Compound	Space group	System	Method	Remark	Result
junction between Ga0.5625In0.4375Sb and Ga0.375Al0.625Sb, coherently strained to (001)-oriented InAs	-	-	ML-HSE06+SOC	this method failed a lab check	valence band offset Ev(first layer) − Ev(second layer) 0.41 eV
Sr13Ca2	P-1, No. 2	-	ML-r²SCAN	-	shear modulus G 6.3 GPa
Mo	Im-3m	dilute Sr solute	ML-r²SCAN	-	heat of solution with respect to the pure elemental solute 4.84 eV
a-Al2O3–Cu3Lu interface	-	-	ML-r²SCAN	a learned potential made the glass	unrelaxed work of separation 2.34 J/m2